Estimates from a network trained on simulations for known or invented materials (not simulated directly).

Crystal & Symmetry & Case & Method & Remark & Result \\
\hline
AlAuPdZr & P63mc & - & ML-r2SCAN & - & elastic modulus c33 247 GPa \\
gallium(III) phosphide & F-43m & phosphorus self-interstitial (P_i), at the allowed chemical potentials that minimize its formation energy & ML-r2SCAN with HSE06 band edges & further charges may be stable & defect formation energy at the valence band maximum (q = -1) 5.2 eV \\